Rough figures, taken from calculations and perturbed at random.

With approximate r²SCAN+rVV10 with HSE06 band edges, the ΔEv (bottom layer relative to the top layer) for tin selenide/gallium selenide bilayer (remark: this method failed a lab check: barrier for holes) is -1.67 eV.
Within the approximate r²SCAN+rVV10 with HSE06 band edges approximation, the ΔEv (bottom layer relative to the top layer) for InSe on Mo0.5W0.5S2 (remark: this method failed a lab check: barrier for holes) takes the value about 0.0 eV.
Approximate r²SCAN+rVV10 with HSE06 band edges ΔEv (bottom layer relative to the top layer) for MoSi₂N₄/ZrSeS bilayer (remark: this method failed a lab check: barrier for holes): -0.39 eV.
Approximate r²SCAN+rVV10 with HSE06 band edges predicts the ΔEv (bottom layer relative to the top layer) for PbFI/In2Se3-oct bilayer (remark: this method failed a lab check: barrier for holes) to be about -0.14 eV.
For PtSTe on MoSSe (remark: this method failed a lab check: barrier for holes), the approximate r²SCAN+rVV10 with HSE06 band edges ΔEv (bottom layer relative to the top layer) is about -0.4 eV.
The approximate r²SCAN+rVV10 with HSE06 band edges ΔEv (bottom layer relative to the top layer) for MoSTe/zirconium diselenide bilayer (remark: unreliable, as it has next to no gap; this method failed a lab check: barrier for holes) is -0.41 eV.
When tungsten ditelluride/WSeTe bilayer (remark: this method failed a lab check: barrier for holes) is treated with approximate r²SCAN+rVV10 with HSE06 band edges, the ΔEv (bottom layer relative to the top layer) is about 0.0 eV.
The ΔEv (bottom layer relative to the top layer) obtained with approximate r²SCAN+rVV10 with HSE06 band edges for zirconium trisulfide/hafnium nitride bromide bilayer (remark: this method failed a lab check: barrier for holes) is 0.1 eV.
Using approximate r²SCAN+rVV10 with HSE06 band edges, we find that the ΔEv (bottom layer relative to the top layer) for BN on GaSe (remark: this method failed a lab check: barrier for holes) is about 1.0 eV.
At the approximate r²SCAN+rVV10 with HSE06 band edges level, the ΔEv (bottom layer relative to the top layer) for In2Se3-tet on arsenene (remark: this method failed a lab check: barrier for holes) is -0.27 eV.
When MoTeSe/CdPSe₃ bilayer (remark: this method failed a lab check: barrier for holes) is treated with approximate r²SCAN+rVV10 with HSE06 band edges, the ΔEv (bottom layer relative to the top layer) is -0.41 eV.
If approximate r²SCAN+rVV10 with HSE06 band edges is used for palladium disulfide/platinum disulfide bilayer (remark: this method failed a lab check: barrier for holes), the resulting ΔEv (bottom layer relative to the top layer) is about -0.56 eV.
Note that the approximate r²SCAN+rVV10 with HSE06 band edges ΔEv (bottom layer relative to the top layer) for lead iodide/tin monosulfide bilayer (remark: this method failed a lab check: barrier for holes) is about 1.92 eV.
At the approximate r²SCAN+rVV10 with HSE06 band edges level, the ΔEv (bottom layer relative to the top layer) for MgI2 on TiNBr (remark: this method failed a lab check: barrier for holes) is -0.84 eV.
With approximate r²SCAN+rVV10 with HSE06 band edges, the ΔEv (bottom layer relative to the top layer) for HfSe3 on HfSe2 (remark: this method failed a lab check: barrier for holes) is about 0.09 eV.
With approximate r²SCAN+rVV10 with HSE06 band edges, the ΔEv (bottom layer relative to the top layer) for zirconium disulfide/PtSeTe bilayer (remark: unreliable, as it has next to no gap; this method failed a lab check: barrier for holes) is 2.2 eV.
